Formula  Space group  Method  B/G ratio
Au2BiSnTe4  P3  ML-r²SCAN+rVV10  2.8
CrHfO$_4$  Cmmm  ML-r²SCAN  2.1
Ba3SrSe3S  R3m  ML-r²SCAN+rVV10  1.7
Bi(NO3)3  P21/c  ML-r²SCAN+rVV10  2.2
AuIr$_4$Zn$_6$Gd  I4/mmm  ML-r²SCAN  2.6
Ag$_4$CoFe$_3$S$_8$  P4$_2$nm  ML-r²SCAN+U  3.5
MoWSr$_2$O$_6$  P2$_1$/c  ML-r²SCAN+U  2.4
PdPtCoTi  Pmmm  ML-r²SCAN  1.8
ScIrFe$_2$  P4/mmm  ML-r²SCAN  3.0
Ti$_3$ScAs$_2$  C2/m  ML-r²SCAN  1.7
ScPt2Al3  P6/mmm  ML-r²SCAN  2.0
YIrS11  C2/m  ML-r²SCAN  1.7
Pt$_2$Sc$_3$  R-3m  ML-r²SCAN  2.4
Gd2NiAs2Pd3  P4/mbm  ML-r²SCAN  2.7
RhIr$_5$  P4/mmm  ML-r²SCAN  1.6
MnSiSO  Pmc2$_1$  ML-r²SCAN  2.2
MoAl$_2$O$_6$  P4$_2$/mnm  ML-r²SCAN  1.8
Ni$_{26}$Al$_3$TiZr$_6$Sr  Cmmm  ML-r²SCAN  2.2
BiZnAlS4  P4/nnc  ML-r²SCAN+rVV10  2.0
Ti2Cd2In2Fe4WO18  P21  ML-r²SCAN+U  2.4
La4Cu3Au  Pmm2  ML-r²SCAN  5.0
Ca$_2$BiN$_4$  C2/m  ML-r²SCAN  1.9
BaCsPO$_3$F$_3$  P2$_1$  ML-r²SCAN+U  3.0
Al48Zn12Ag3Pd  Pma2  ML-r²SCAN  2.1
LaKCs$_2$F$_6$  Fm-3m  ML-r²SCAN+rVV10  2.4
HfMo$_2$Se$_4$  Pm  ML-r²SCAN  1.6
Sc$_5$Ge$_2$Te$_2$  Imm2  ML-r²SCAN  1.7
LaPt2In  Fm-3m  ML-r²SCAN  6.4
Tl$_2$TiHf  I4/mmm  ML-r²SCAN  2.0
Al$_2$CoTi$_3$C  Fd-3m  ML-r²SCAN  1.4
CdLuRbTe$_3$  Cmcm  ML-r²SCAN+rVV10  1.6
AgAsSe  Pnma  ML-r²SCAN  4.4